Learned estimates of DFT results for materials that may not exist:

| Crystal | Space group | System | Method | Surface energy [J m-2] |
|---|---|---|---|---|
| Bi$_{7}$Te$_{9}$Rh$_{7}$Au | No. 191 | (10$\bar{1}$0) surface | ML-r²SCAN+rVV10 | 0.84 |